Estimates, from a fitted model

Figure 3. Structure of aluminum monoselenide, whose ML-estimated thermal conductivity is 15.9 W m⁻¹ K⁻¹.
Figure 3. Structure of LaNiP2, whose ML-estimated thermal conductivity is 9.5 W m⁻¹ K⁻¹.
Figure 3. Structure of Cs6Tb4Ge3Br30, whose ML-estimated thermal conductivity is 0.53 W m⁻¹ K⁻¹.
Figure 3. Structure of SbMo4S8, whose ML-estimated thermal conductivity is 3.07 W m⁻¹ K⁻¹.
Figure 3. Structure of BeAl1.98Cr0.02O4, whose ML-estimated thermal conductivity is 31.1 W m⁻¹ K⁻¹.
Figure 3. Structure of Ta0.67Ti0.33S2, whose ML-estimated thermal conductivity is 5.6 W m⁻¹ K⁻¹.
Figure 3. Structure of Zr5SnSb2, whose ML-estimated thermal conductivity is 4.60 W m⁻¹ K⁻¹.
Figure 3. Structure of CuGeO2, whose ML-estimated thermal conductivity is 3.81 W m⁻¹ K⁻¹.
Figure 3. Structure of Ba2NdTaO6, whose ML-estimated thermal conductivity is 2.21 W m⁻¹ K⁻¹.